Within ML-r2SCAN+rVV10, C17H20N2 (P21) is found to have a Debye sound velocity vD of 2.17 km/s. Within ML-r²SCAN, monoclinic Al3Sc3Pu2Na6S16 (Cc) is found to have a Debye sound velocity vD of 2.76 km/s. (H3O)Ag(HTeO4)2 (P21/c) was studied in ML-r2SCAN+rVV10, where its Debye sound velocity vD equals 2.41 km/s. cubic In8V3 (Pm-3m) was studied in ML-r²SCAN, where its Debye sound velocity vD equals 2.73 km/s. Within ML-r²SCAN, orthorhombic Ba2CO3F2 (Pbcn) is found to have a Debye sound velocity vD of 2.49 km/s. Within ML-r²SCAN, orthorhombic NaGaH4 (sodium gallium hydride) (Pnma) is found to have a Debye sound velocity vD of 2.36 km/s. Within ML-r²SCAN, orthorhombic ordered Hf2Cr3Sn0.5Ge0.5 (Cmmm) is found to have a Debye sound velocity vD of 2.94 km/s. orthorhombic PdPtRhTi (Pmmm) was studied in ML-r²SCAN, where its Debye sound velocity vD equals 3.32 km/s.